Surrogate-model predictions

| formula | symmetry | system | theory | remark | result |
|---|---|---|---|---|---|
| ZrSiO4 | - | I in interstitial configuration with charge -1, zircon-type | ML-estimated HSE06 | - | migration barrier 0.33 eV |
| HfZrO4 | Pc | Ba_Hf substitution next to substitutional Ti on the Hf sublattice, an ordered alloy | estimated HSE06 | shallow levels aren't counted | thermodynamic charge transition level (-2/-3) from the valence band 4.24 eV |
| monoclinic HfO2 | - | nearest-neighbour pair of interstitial Fe and As substituting for Hf | estimated HSE06 | - | binding energy with the Fermi level at the conduction band's bottom 0.78 eV |
| CaF2 | Fm-3m | interstitial silicon diffusion, fluorite-type, charge +4 | estimated HSE06 | - | migration barrier 2.41 eV |
| zinc-blende ZnTe | - | interstitial Cl in the first coordination shell of substitutional Sr on the Zn site | ML-predicted HSE06 | - | binding energy associated with Sr_Zn(0) + Cl_i(+1) → Sr_Zn–Cl_i(+1) 0.34 eV |
| α-Al2O3 | - | Sc-on-Al substitution adjacent to interstitial Cu | ML-HSE06 | - | pair binding energy for a Fermi level at mid-gap 0.32 eV |
| bulk hexagonal BN | - | O atom at an interstitial site beside W on the B site | surrogate HSE06 | shallow levels aren't counted | transition level above valence band (+1/-1) 2.87 eV |
| C | Fd-3m | one Mg atom in place of a host C atom next to the Bi_C substitutional defect | ML-estimated HSE06 | shallow levels aren't counted | position of the +1/0 level above the VBM 2.99 eV |
| α-quartz SiO2 | - | Mg_Si-Te_O complex | estimated HSE06 | - | binding energy (positive if they attract) (Mg_Si(+1) + Te_O(+1) → Mg_Si–Te_O(+2)) 6.44 eV |
| bixbyite Y2O3 | - | B on Y's site next to Y on O's site | surrogate HSE06 | shallow levels aren't counted | CBM-referenced depth of ε(-1/-2) 0.4 eV |
| germanium | - | Ga on Ge's site next to I on Ge's site | ML-predicted HSE06 | - | binding energy (positive if they attract) (Ga_Ge(-1) + I_Ge(+3) → Ga_Ge–I_Ge(+2)) 1.21 eV |
| α-SnO | P4/nmm | N on O's site next to Si on Sn's site | surrogate HSE06 | shallow levels aren't counted | position of the +1/0 level above the VBM 0.2 eV |